# Neural-network predictions for real and hypothetical materials

| Compound | Space group | Theory | Formation energy [eV/atom] |
|---|---|---|---|
| Te5 V1 | C2/m | ML-r²SCAN+D4 | -0.18 |
| Cr7 In1 O16 Rb8 | Ima2 | ML-r²SCAN+U | -2.00 |
| Mn2TaSe4 | P-1 | ML-r²SCAN | -0.85 |
| B3 Mg3 Re1 Si2 | P2/m | ML-r²SCAN | -0.13 |
| Ca1 S8 Ta4 | P63/mmc | ML-r²SCAN | -1.48 |
| MgAg12Al6 | R-3 | ML-r²SCAN | -0.04 |
| As1 Bi1 N1 Sr2 | P4/mmm | ML-r²SCAN+rVV10 | -0.81 |
| Al4Cd3Cu2Bi6 | Cm | ML-vdW-DF-cx | 0.08 |
| Al1 Se8 V4 | F-43m | ML-rev-vdW-DF2 | -0.82 |
| Si7 Sr1 Ta3 Zn5 | P-1 | ML-GGA-PBEsol | -0.25 |
| K4 S6 Si1 Sn1 | P1 | ML-r²SCAN+rVV10 | -1.21 |
| Rb3 Sb1 | Fm-3m | ML-r²SCAN+rVV10 | -0.52 |
| Cs1 Ga1 Ge7 Te12 | P1 | ML-GGA-PBEsol | -0.12 |
| Ba2 Ca1 In2 O12 Sr1 Ta2 | P1 | ML-HSE | -2.75 |
| Ba6 F18 Li2 O6 Os2 Zn3 | I4mm | ML-r²SCAN | -2.98 |
| Cr2 O8 Sn1 | C2 | ML-vdW-DF3-opt2 | -1.65 |
| Na2 Pt1 Se4 Zn1 | P2/c | ML-HSE | -0.83 |
| Ti7H8C7O3 | C2/c | ML-HSE | -1.00 |
| Fe1 Ru5 Zn2 | Pbam | ML-r²SCAN | 0.05 |
| Sc2Ir | P63/mmc | ML-GGA-PBEsol | -0.73 |
| Hf2 La4 N7 Ni1 | Immm | ML-r²SCAN | -1.51 |
| Co1 Rh1 S4 | C2/m | ML-r²SCAN+rVV10 | -0.44 |
| Au3 Mn1 Sn4 | Cmce | ML-r²SCAN | -0.10 |
| Cd2Ge2AsP3 | C2 | ML-r²SCAN+rVV10 | -0.14 |